Machine-learning estimates, not calculations

surrogate r2SCAN+rVV10 gives the Ce(111)/TiSi2(010) (C54 type) interface (remark: this method has passed no lab check, and failed one on pairs that react) a work of separation of 2.9 J/m2.